## Pt<sub>2</sub>GaSn (No. 12)
ML-r2SCAN results
interband ε<sub>2</sub> at 1.25 eV: 16.6

## Bi<sub>3</sub>O<sub>2</sub>F<sub>5</sub> (No. 62)
ML-r2SCAN results
energy separation between the two highest valence bands: 0.000 eV

## Ba<sub>4</sub>HfBi<sub>3</sub> (No. 131)
ML-r2SCAN results
optical reflectivity R at 550 nm: 34.9 %

## PaBr<sub>4</sub>Cl (No. 87)
ML-r2SCAN+rVV10 shifted to the HSE06 gap results
refractive index at 589 nm for light polarized along c: 2.08

## YCd<sub>11</sub>Bi (No. 12)
ML-r2SCAN results
optical reflectivity R at 550 nm: 71.5 %

## CaZnOS (10-10) surface (No. 186)
ML-r2SCAN results
E − E<sub>VBM</sub> of occupied surface states: 0.311 eV

## SnSe<sub>2</sub>N<sub>4</sub> (110) surface (No. 35), from the bulk band edges
ML-r2SCAN results
electron affinity (EA): 4.45 eV

## Cu<sub>9</sub>Si<sub>3</sub>Sn<sub>2</sub> (No. 12)
ML-r2SCAN results
θ<sub>D</sub>: 327 K

## interface of Hg<sub>x</sub>Zn<sub>1−x</sub>Te (x = 0.6875) with CdS<sub>1−x</sub>Te<sub>x</sub> (x = 0.6875), coherently strained to (001)-oriented GaSb
ML-HSE06 + spin-orbit coupling results
predicted energy gap of CdS<sub>0.3125</sub>Te<sub>0.6875</sub>: 1.14 eV

## orthorhombic NaCo2O4 (Pmmn)
ML-r2SCAN results
μ_0M_s: 0.005 T

## TiTa<sub>3</sub>Al<sub>2</sub>C<sub>2</sub> (No. 156)
ML-r2SCAN results
volume-normalized absorption cross section of a small nanosphere in water (400–700 nm): 12.6 μm²/μm³

## Cs<sub>15</sub>Au<sub>16</sub> (No. 25)
ML-r2SCAN results
optical reflectivity R at 633 nm: 18.3 %